Neural-network predictions for real and hypothetical materials.

* As1 K1 Na2 O4 [I-42m]: ML-DFT (r2SCAN) modulus of elasticity in tension 56 GPa
* Cr1 F4 O2 V2 [Pmn2_1]: ML-r²SCAN+U second-order elastic constant C13 101 GPa
* ordered Hg0.2Cd0.8Se [R3m]: ML-r²SCAN+rVV10 electron m* (∥ c) 0.083 m0
* Ti3MoRu2 [Cmmm]: ML-DFT (r2SCAN) second-order elastic constant C11 362 GPa